MgWO$_{4}$ in P2/c, single Mg ↔ W site swap, charge: 0 by ML-r2SCAN meta-GGA → energy to exchange two nearby atoms 4.5 eV
Pd7MoSe16 in R-3, Pd and Mo on each other's sites, charge: 0 by ML-r2SCAN+rVV10 → energy to exchange two nearby atoms 0.7 eV
LiAlZnPt$_{6}$ in P4mm, single Pt ↔ Li site swap, charge: 0 by ML-r2SCAN meta-GGA → energy to exchange two nearby atoms 0.7 eV
tetragonal Cr$_{2}$B, single Cr ↔ B site swap, charge: 0 by ML-r2SCAN meta-GGA → energy to exchange two nearby atoms 3.3 eV
Hg$_{2}$Pt$_{3}$ZnSi$_{4}$ in P$\bar{4}$m2, single Pt ↔ Zn site swap, charge: 0 by ML-r2SCAN meta-GGA → energy to exchange two nearby atoms 0.0 eV
Mo$_{8}$Si$_{15}$P in P4mm, single Si ↔ Mo site swap, charge: 0 by ML-r2SCAN meta-GGA → energy to exchange two nearby atoms 4.0 eV
Ni$_{3}$In$_{2}$O$_{6}$ in P4/mnc, single Ni ↔ In site swap, charge: 0 by ML-r2SCAN meta-GGA → energy to exchange two nearby atoms 0.9 eV
Sc$_{4}$SiCBi in Cmcm, single Si ↔ C site swap, charge: 0 by ML-r2SCAN meta-GGA → energy to exchange two nearby atoms 2.6 eV